Estimates, from a fitted model

For each compound: ML-estimated polycrystalline Young's modulus [GPa]; ML-estimated highest zone-center phonon frequency [wavenumbers]; ML-estimated Debye temperature [K]
TaMg2Sb3 = 70 275 226
InTe2S = 35.9 269 164
Ni0.94B0.06 = 223 427 462
Co4Ti3 = 159 325 400
Ca2MgAs2(H2O5)2 = 109 2086 496
SnGd4Te7 = 67 159 197
Zr1.24Ni2Sn1.76 = 172 250 344
NaFe0.5Cu0.5As = 56 277 249
YNdO3 = 184 607 445
Fe3C2 (Pnma, orthorhombic) = 248 755 539
TlBF6 = 24.6 1003 189
Ti0.8Ga0.2 = 139 287 414
BiO3 = 130 718 313
NbVC = 275 668 523
Ba0.92Ni4Sb9.91Sn2.09 = 106 220 253
C2Co3Ge4Mn3Ti3 = 210 575 425
YAl2O2 = 158 579 494
Ta0.3234Mo0.0066Fe0.22Al0.45 = 266 462 424
V2Ge0.69P0.31C (P6_3/mmc, hexagonal) = 289 672 584
Ni1.98Mo0.7275V0.2425Al1.05 = 191 340 363
In3Ba3N5 = 89 593 268
CrFeGe = 161 292 385
SSb = 37.5 302 202
MgIn2Si2 = 62 296 266